Estimates for ideal, clean interfaces

* VNi₃(112) (I4/mmm)/Pd₃Te₂(110) (Cmcm) stack: ML-predicted r2SCAN+rVV10 work of separation (WoS) 3.03 J m⁻²